Within ML-r2SCAN with HSE06's shift, non-crystalline Sc0.4Hf0.33Zr0.27OxNy (N/(N+O) = 0.5) (remark: a learned potential made the glass; this method failed a lab check) is found to have an estimated Tauc gap of 3.14 eV.
non-crystalline Si0.66Zn0.3La0.04OxNy (N/(N+O) = 0.38) was studied in ML-r2SCAN with HSE06's shift (remark: a learned potential made the glass; this method failed a lab check), where its estimated Tauc gap equals 4.45 eV.